Sc$_{6}$WO$_{12}$ in R-3, hydrogen interstitial defect by ML-r2SCAN with HSE06 band edges (remark: further charges may be stable) => trap level E$_{t}$ − E$_{v}$ (+/0) 3.71 eV
Ti$_{12}$Zn$_{2}$BC in C2/m by ML-DFT-r2SCAN => E$_{f}$ -0.25 eV atom⁻¹
Gd$_{5}$Ta$_{2}$O$_{12}$ in C2/m by ML-r2SCAN and HSE06 => ε(0) 16.9
Mg3Al2N4 in C2/c, Si on Al's site by ML-r2SCAN with HSE06 band edges (remark: further charges may be stable) => trap level E$_{t}$ − E$_{v}$ (+/0) 3.98 eV